Surrogate-model predictions

According to estimated r2SCAN+rVV10, WSi2(110) grown on PdCu3(111) has a work of separation of 3.75 J/m².
According to estimated r2SCAN+rVV10, YGe(001) grown on SrMoO4(001) (remark: this method failed a lab check: work of separation) has a work of separation of 1.03 J/m².
According to estimated r2SCAN+rVV10, BaMgF4(010) grown on CsF(100) has a work of separation of 0.47 J/m².
According to estimated r2SCAN+rVV10, NaBr(110) grown on CaO2(001) has a work of separation of 0.31 J/m².
According to estimated r2SCAN+rVV10, Cr3C2(001) grown on SrS(100) (remark: this method failed a lab check: work of separation) has a work of separation of 1.27 J/m².
At the estimated r2SCAN+rVV10 level, the interface between AgMg(110) and rhombohedral perovskite-type LaAlO3(10−14) (remark: this method failed a lab check: a work of adhesion's change between two substrates) shows a work of separation of 1.34 J/m².
At the estimated r2SCAN+rVV10 level, R-3m CuInO2(01-12) on Cmcm BaZnOS(110) shows a work of separation of 1.49 J/m².
At the estimated r2SCAN+rVV10 level, I41/amd Mo2N(001) on P63/mmc Lu(10-10) shows a work of separation of 3.58 J/m².
At the estimated r2SCAN+rVV10 level, Ti3AlC2(0001) grown on V2GaC(0001) shows a work of separation of 4.7 J/m².
According to estimated r2SCAN+rVV10, YAg(111) grown on MgCu2(111) has a work of separation of 3.11 J/m².
According to estimated r2SCAN+rVV10, TiB(001) grown on LaSeF(0001) (remark: this method failed a lab check: work of separation) has a work of separation of 1.26 J/m².
According to estimated r2SCAN+rVV10, YGe3(001) grown on Ag3Sn(100) has a work of separation of 1.44 J/m².
According to estimated r2SCAN+rVV10, GeSe(001) grown on cubic BN(100) has a work of separation of 1.52 J/m².
At the estimated r2SCAN+rVV10 level, I4/mmm WSi2(101) on Pnma MgB4(001) (remark: this method failed a lab check: work of separation) shows a work of separation of 3.01 J/m².
According to estimated r2SCAN+rVV10, PdSi(101) grown on Sr4P2O(001) (remark: this method failed a lab check: work of separation) has a work of separation of 1.27 J/m².
According to estimated r2SCAN+rVV10, RuB2(001) grown on Au(110) has a work of separation of 3.15 J/m².
According to estimated r2SCAN+rVV10, Ba2Nb5O9(001) grown on ZnAl2O4(100) (remark: this method failed a lab check: work of separation) has a work of separation of 2.2 J/m².
At the estimated r2SCAN+rVV10 level, Ag(110) grown on ZrSi2(010) shows a work of separation of 2.17 J/m².
At the estimated r2SCAN+rVV10 level, Pm-3m LaMg(100) on P-421m BaTe3(001) (remark: this method failed a lab check: work of separation) shows a work of separation of 2.51 J/m².
According to estimated r2SCAN+rVV10, RuAl2(101) grown on SrO(100) has a work of separation of 0.99 J/m².
According to estimated r2SCAN+rVV10, I4/m Nb5Se4(110) on R3m Ga3PO7(11-20) (remark: this method failed a lab check: work of separation) has a work of separation of 1.67 J/m².
According to estimated r2SCAN+rVV10, Tc(0001) grown on V2Se9(110) (remark: this method failed a lab check: work of separation) has a work of separation of 2.54 J/m².
According to estimated r2SCAN+rVV10, RbLaO2(0001) grown on Bi2O2S(110) has a work of separation of 0.61 J/m².
At the estimated r2SCAN+rVV10 level, Pmmn CuTe(001) on Imm2 SrSi6N8(010) (remark: this method failed a lab check: work of separation) shows a work of separation of 0.28 J/m².
At the estimated r2SCAN+rVV10 level, Nb2GaC(0001) grown on MoO3(100) (remark: this method failed a lab check: work of separation) shows a work of separation of 3.87 J/m².
According to estimated r2SCAN+rVV10, Cr(111) grown on CoSi2(111) has a work of separation of 3.66 J/m².
At the estimated r2SCAN+rVV10 level, the interface between Pb(111) and Ti-terminated 211 MAX-type Ti2GaC(0001) (remark: this method has passed no lab check, and failed one on pairs that react) shows a work of separation of 2.79 J/m².
At the estimated r2SCAN+rVV10 level, I4/mmm Ba3In2O6(001) on I4mm Pb2ZrTiO6(110) [perovskite (100)] shows a work of separation of 2.69 J/m².
According to estimated r2SCAN+rVV10, Na(110) grown on Mo3Ge(111) has a work of separation of 1.45 J/m².
According to estimated r2SCAN+rVV10, NbC(100) grown on BaCu2O2(001) (remark: this method failed a lab check: work of separation) has a work of separation of 1.26 J/m².
According to estimated r2SCAN+rVV10, TaNi3(100) grown on Fe2B(101) has a work of separation of 4.35 J/m².
According to estimated r2SCAN+rVV10, BaBiO3(111) grown on Na3OCl(110) has a work of separation of 1.02 J/m².